| crystal | symmetry | functional | result |
|---|---|---|---|
| Al3RuO6 (aluminum ruthenium oxide) | R-3c, no. 167 | ML-r2SCAN, quasi-harmonic to first order | mean linear thermal expansion at 300 K by r2SCAN 6 10⁻⁶/K |
| ZrTiV4W3O21 | Pc | ML-r2SCAN+U | mean linear thermal expansion at 300 K 5 ppm/K |
| Ta3Re3C2 (tantalum rhenium carbide) | P63/mmc, no. 194 | ML-r2SCAN meta-GGA | mean linear thermal expansion at 300 K 5 ppm/K |
| Ba3Zr3Sc2Ti10In6 | Cmcm | ML-r2SCAN, quasi-harmonic to first order | mean linear thermal expansion at 300 K by r2SCAN 11 10⁻⁶/K |
| B6Sb | R-3m, no. 166 | ML-r2SCAN, quasi-harmonic to first order | mean linear thermal expansion at 300 K by r2SCAN 4 10⁻⁶/K |
| Sc2SnSe | R-3m | ML-r2SCAN meta-GGA | mean linear thermal expansion at 300 K 13 ppm/K |
| LaScCo2C2 (lanthanum scandium cobalt carbide) | P-4m2, no. 115 | ML-r2SCAN, quasi-harmonic to first order | mean linear thermal expansion at 300 K by r2SCAN 6 10⁻⁶/K |
| Na3TlPb2SeO3 | P21/c | ML-r2SCAN meta-GGA | mean linear thermal expansion at 300 K 20 ppm/K |
| magnesium cyanamide (MgCN2) | I-42d, no. 122 | ML-r2SCAN, quasi-harmonic to first order | mean linear thermal expansion at 300 K by r2SCAN 3 10⁻⁶/K |
| Nb-Mg compound Nb2Mg | P42/mnm, no. 136 | ML-r2SCAN, quasi-harmonic to first order | mean linear thermal expansion at 300 K by r2SCAN 8 10⁻⁶/K |
| full-Heusler SnFeRh2 | Fm-3m, no. 225 | ML-r2SCAN meta-GGA | mean linear thermal expansion at 300 K 11 ppm/K |
| Rh4IrPt4 | I4/mmm | ML-r2SCAN meta-GGA | mean linear thermal expansion at 300 K 8 ppm/K |